Surrogate-model predictions

α-GaN, titanium–scandium defect pair (Ti(Ga)–Sc(Ga)) by surrogate HSE06 → E_bind (energy cost of separating the pair) for Sc(Ga)⁰ + Ti(Ga)⁺ → (Sc(Ga)–Ti(Ga))⁺ 0.13 eV